Machine-learning estimates, not calculations

When a pair made of a monovacancy and vanadium in an interstitial position in C (Fd-3m) is calculated with ML-predicted DFT-HSE06 (remark: shallow levels aren't counted), the donor level (+/0) above Ev is 2.01 eV.
When a Bi_C substitution paired with silicon in place of one carbon atom in 3C-SiC is calculated with surrogate HSE06, the complex binding energy with E_F at the valence band's top is -0.02 eV.
When the I_O-Cl_i complex in rhombohedral LaAlO3 (R-3c) is calculated with estimated HSE06, the energy gain upon I_O(+1) + Cl_i(0) → I_O–Cl_i(+1) is 0.37 eV.
When a vacancy on the Hf site beside substitutional In on the Hf sublattice in monoclinic HfO2 is calculated with surrogate HSE06 (remark: shallow levels aren't counted), the -3/-5 ionization level above the VBM is 2.44 eV.